Estimates, from a fitted model

For each compound: ML-estimated lattice parameter a [Å]; ML-estimated incompressibility [GPa]; ML-estimated atomic volume Ω [Å³/atom]
Ca1.92Cu0.08FeO4 (space group I4/mmm), 3.759, 140, 11.92
NiSb2F12 (space group P-4m2), 5.188, 25.0, 13.48
ZrBIr (space group P6̄2m), 6.89, 240, 13.51
TaReP (space group P6̄2m), 6.55, 271, 14.36
Na₄ZnP₂ (space group R3̄m), 5.013, 27.0, 25.5
KCl₀.₀₈Br₀.₉₂ (space group Fm3̄m), 7.14, 15.6, 35.7
HoRhIn₄.₉₅Cu₀.₀₅ (space group P4/mmm), 4.528, 81, 22.2
TiIrCo (space group P6₃/mmc), 4.774, 239, 13.59
RbMoF₆ (space group R3̄), 7.31, 9.9, 17.42
WSe₁.₉₆O₀.₀₀₄Te₀.₀₁₆ (space group P6₃/mmc), 3.256, 51, 20.3
CeSi₂Ge₂ (space group I4/mmm), 4.143, 87, 19.83
K2SnF6 (space group P-3m1), 5.627, 26.3, 15.23
PbMg₀.₂Nb₀.₂₄Ta₀.₁₆Ti₀.₄O₃ (space group P4mm), 4.017, 87, 13.24
Ca₂ClN (space group R3̄m), 3.633, 66, 19.11
MgNd₂MnO₆ (space group R3̄), 5.906, 160, 11.43
CsSrGa₃N₄ (space group I4₁/a), 9.46, 101, 15.44
Co1.998Nb0.414Mo0.1764S0.4116 (space group Fd-3m), 8.14, 216, 12.23
NiB₂ (space group P6/mmm), 3.662, 239, 7.78
NaAgSe (space group P4/nmm), 4.870, 40.3, 21.8
TiMo₂NC₂ (space group P6₃/mmc), 3.099, 329, 10.17
Zn₄Mg₄Fe₃H₂₂ (space group P4̄3m), 6.45, 63, 7.87
CsZnB₃H₁₂ (space group R3), 9.17, 10.8, 12.63
Ba₃Nd (space group P6₃/mmc), 6.32, 11.8, 53.1
Pr₄Mn₂P₅ (space group P3̄m1), 4.212, 80, 21.6
Sr₂RbTeO₆ (space group I4/m), 6.94, 91, 15.43
YMg₃Co₄O₁₂ (space group Im3̄), 7.84, 190, 9.37
LaSiPd₄ (space group P6/mmm), 5.266, 132, 17.52
SmB₁.₉₂Ge₀.₀₈Ru₃ (space group P6/mmm), 5.786, 217, 13.28
LiAlSiS₄ (space group R3̄), 6.83, 35.4, 21.0
Co0.8Ni0.2As2 (space group Pa-3), 6.83, 145, 15.59
BaNiSe₂ (space group P4/nmm), 4.984, 41.4, 24.4
Rb₂TiF₆ (space group P3̄m1), 6.116, 24.6, 16.33